Read every value below as a machine-learned estimate of what the stated method would give, not as a calculation or measurement. Some random noise has been added.

When one Cl atom in an interstitial position at the Si (111) face beneath a layer of Lu (hcp) (remark: an idealized interface) is treated with estimated r2SCAN, the interfacial segregation energy (energy at the preferred interface site, taking the semiconductor interior as zero) is -5.6 eV.
Property: solute segregation energy (energy with the dopant at its preferred interface site less that with it in the semiconductor); system: the B interstitial in the interfacial region of a-Hf2La2O7/Si (100) (remark: an idealized interface; a learned potential made the glass); estimated r2SCAN value: -2.0 eV.
Checked the estimated r2SCAN segregation energy per dopant atom for substitutional Sb on the Ge site at the Na/Ge (110) interface (remark: an idealized interface) and got about -1.5 eV.
For substitutional Be at an interface site in the Ni3Ge/Si (100) stack (remark: an idealized interface), the estimated r2SCAN segregation energy is -2.2 eV.
The estimated r2SCAN number for the interfacial segregation energy (energy at the preferred interface site, taking the semiconductor interior as zero) of an interface between Pt2Si and Si (111) containing the In-on-Si substitution (remark: an idealized interface) is -0.8 eV.
If estimated r2SCAN is used for an interface between CuTe (relaxed from COD 1526237) and Si (100) containing the Be-on-Si substitution (remark: an idealized interface), the resulting segregation energy per dopant atom is -2.1 eV.
Evaluating the segregation energy (energy change on moving the dopant from inside the semiconductor to its most stable interface site) for Bi at a site normally held by Ge at the HfSi2/Ge (110) interface (remark: an idealized interface) with estimated r2SCAN gives -1.19 eV.
The dopant segregation energy (best interface site relative to the semiconductor interior, negative if the interface is preferred) that estimated r2SCAN assigns to Au at an interstitial site at the plane of contact between Nb and Si (100) (remark: an idealized interface) is -3.6 eV.
For reference, the estimated r2SCAN segregation energy per dopant atom for one Fe atom in an interstitial position placed at the AuAl2-on-SiGe (100) interface (remark: an idealized interface) is about -1.8 eV.
Result for the N_i defect at the buried interface of a-B0.9Hf0.1O1.55-covered Si (100) (remark: an idealized interface; a learned potential made the glass), estimated r2SCAN level, energy of segregation (dopant at the optimal interface site minus dopant in the semiconductor): -1.26 eV.
Using estimated r2SCAN, we find that the segregation energy (negative when the best interface site is more stable than a site inside the semiconductor) for an interstitial Cr atom at the interface of Si (111) with an overlayer of Cr (bcc) (remark: an idealized interface) is -3.0 eV.
